Task: estimate the ML-DFT-r2SCAN result for Ag2Zn2GeSiTe6 [P1].
Answer: largest thickness-shear coupling k² 0.6 %

Q: What does ML-DFT-r2SCAN give for AgCuY2S4 [I-42m, no. 121]?
A: The largest thickness-shear coupling k² is 1.0 %.

Task: estimate the ML-r2SCAN+rVV10 and r2SCAN result for Cu2ZnGeTe2S2 [C2, no. 5].
Answer: largest thickness-shear coupling k² 0.1 %

Q: What does ML-DFT-r2SCAN give for ReTeS [F-43m, no. 216]?
A: The largest thickness-shear coupling k² is 0.1 %.

Q: What does ML-DFT-r2SCAN give for ordered RuAs1.5P0.5 [Pm, no. 6]?
A: The largest thickness-shear coupling k² is 0.0 %.

Task: estimate the ML-DFT-r2SCAN result for BaBeCu2SnS5 [P1, no. 1].
Answer: largest thickness-shear coupling k² 2.6 %

Task: estimate the ML-r2SCAN+rVV10 and r2SCAN result for SrCaZnSb2 [Cmc2_1, no. 36].
Answer: largest thickness-shear coupling k² 10.2 %

Task: estimate the ML-DFT-r2SCAN result for Li8N2Te [I4_1md, no. 109].
Answer: largest thickness-shear coupling k² 2.9 %

Q: What does ML-DFT-r2SCAN give for Ba2Sm2Mn2Fe2O11 [P-42m, no. 111]?
A: The largest thickness-shear coupling k² is 1.6 %.

Task: estimate the ML-PBEsol+U result for In3CrO6 [R3].
Answer: largest thickness-shear coupling k² 1.3 %

Task: estimate the ML-DFT-r2SCAN result for SrGe6N8 [Imm2, no. 44].
Answer: largest thickness-shear coupling k² 7.4 %

Q: What does ML-r2SCAN+U and HSE06 give for CoMnO2 [I-42d, no. 122]?
A: The largest thickness-shear coupling k² is 10.3 %.

Task: estimate the ML-r2SCAN and HSE06 result for Li2MnSiS4 [Pc, no. 7].
Answer: largest thickness-shear coupling k² 3.1 %

Q: What does ML-DFT-r2SCAN give for Zr2Ni2AuBi [I-42d, no. 122]?
A: The largest thickness-shear coupling k² is 0.3 %.

Q: What does ML-r2SCAN+rVV10 and r2SCAN give for Ag3TaSe2S2 [Cmm2, no. 35]?
A: The largest thickness-shear coupling k² is 1.1 %.

Q: What does ML-DFT-r2SCAN give for BiN [P6_3mc, no. 186]?
A: The largest thickness-shear coupling k² is 14.9 %.